Task: estimate the ML-r2SCAN result for monoclinic Li3H2OsS4O2 [P2_1/m].
Answer: distance to the next conduction band of its spin 0.02 eV

Task: estimate the ML-r2SCAN result for tetragonal Lu13Al6InFe4Ni8 [P4/mmm].
Answer: bulk over shear modulus 1.90